Within ML-r²SCAN, the Au impurity in Ir at T = 600 K is found to have a grain-boundary segregation free energy ΔG_seg of -0.70 eV.

Within ML-r²SCAN, the H impurity in Ru at T = 600 K is found to have a grain-boundary segregation free energy ΔG_seg of -0.50 eV.

I in Ag at 700 K was studied in ML-r²SCAN, where its grain-boundary segregation free energy ΔG_seg equals -0.61 eV.

the Se impurity in Ag at T = 450 K was studied in ML-r²SCAN, where its grain-boundary segregation free energy ΔG_seg equals -0.35 eV.

the W impurity in Pd at T = 650 K was studied in ML-r²SCAN, where its grain-boundary segregation free energy ΔG_seg equals -0.15 eV.

the Se impurity in Ag at T = 600 K was studied in ML-r²SCAN, where its grain-boundary segregation free energy ΔG_seg equals -0.32 eV.

Within ML-r²SCAN, the K impurity in Rh at T = 800 K is found to have a grain-boundary segregation free energy ΔG_seg of -1.70 eV.

Te in Cu at 700 K was studied in ML-r²SCAN, where its grain-boundary segregation free energy ΔG_seg equals -0.93 eV.

the Zn impurity in Al at T = 400 K was studied in ML-r²SCAN, where its grain-boundary segregation free energy ΔG_seg equals -0.16 eV.

the V impurity in Ti at T = 750 K was studied in ML-r²SCAN, where its grain-boundary segregation free energy ΔG_seg equals -0.24 eV.

Within ML-r²SCAN, the Cr impurity in Ru at T = 600 K is found to have a grain-boundary segregation free energy ΔG_seg of -0.18 eV.

Within ML-r²SCAN, the Ca impurity in Al at T = 500 K is found to have a grain-boundary segregation free energy ΔG_seg of -1.11 eV.